{"formula": "monoclinic Ca2YNbO6", "sg": "C2/m, no. 12", "xc": "ML-r2SCAN + SOC", "conduction spin splitting coefficient α [eV Å]": 0.0000}
{"formula": "monoclinic Cs2PaTaB4S6O6", "sg": "C2/c, no. 15", "xc": "ML-r2SCAN + SOC", "conduction spin splitting coefficient α [eV Å]": 0.0000}
{"formula": "monoclinic KTaCl6", "sg": "C2/c, no. 15", "xc": "ML-r2SCAN + SOC", "conduction spin splitting coefficient α [eV Å]": 0.0000}
{"formula": "triclinic C24H18F4N2O8", "sg": "P-1, no. 2", "xc": "ML-r2SCAN + SOC", "conduction spin splitting coefficient α [eV Å]": 0.0000}
{"formula": "tetragonal Al6Zn2SbTe8Se4", "sg": "P4/nmm, no. 129", "xc": "ML-r2SCAN + SOC", "conduction spin splitting coefficient α [eV Å]": 0.0000}
{"formula": "trigonal LiRhSe2", "sg": "P-3m1, no. 164", "xc": "ML-r2SCAN + SOC", "conduction spin splitting coefficient α [eV Å]": 0.0000}
{"formula": "Sr2GaSbO6", "sg": "P21/c", "xc": "ML-r2SCAN + SOC", "conduction spin splitting coefficient α [eV Å]": 0.0000}
{"formula": "orthorhombic K2Zn3O4", "sg": "Ibam, no. 72", "xc": "ML-r2SCAN + SOC", "conduction spin splitting coefficient α [eV Å]": 0.0000}
{"formula": "orthorhombic Ba2InSbTe5", "sg": "Pnma, no. 62", "xc": "ML-r2SCAN + SOC", "conduction spin splitting coefficient α [eV Å]": 0.0000}
{"formula": "tetragonal K2MoGeO6", "sg": "P42/m, no. 84", "xc": "ML-r2SCAN + SOC", "conduction spin splitting coefficient α [eV Å]": 0.0000}
{"formula": "SrAgVS4", "sg": "P21/m", "xc": "ML-r2SCAN + SOC", "conduction spin splitting coefficient α [eV Å]": 0.0000}
{"formula": "monoclinic Tl2In3I5", "sg": "C2/m, no. 12", "xc": "ML-r2SCAN + SOC", "conduction spin splitting coefficient α [eV Å]": 0.0000}
{"formula": "monoclinic Fr2SrZn2O4", "sg": "C2/m, no. 12", "xc": "ML-r2SCAN + SOC", "conduction spin splitting coefficient α [eV Å]": 0.0000}
{"formula": "N11H15BBr2", "sg": "P-1", "xc": "ML-r2SCAN + SOC", "conduction spin splitting coefficient α [eV Å]": 0.0000}
{"formula": "orthorhombic K2La2ZrO6", "sg": "Cmcm, no. 63", "xc": "ML-r2SCAN + SOC", "conduction spin splitting coefficient α [eV Å]": 0.0000}
{"formula": "rhombohedral Na2Rb2CdP2", "sg": "R-3m, no. 166", "xc": "ML-r2SCAN + SOC", "conduction spin splitting coefficient α [eV Å]": 0.0000}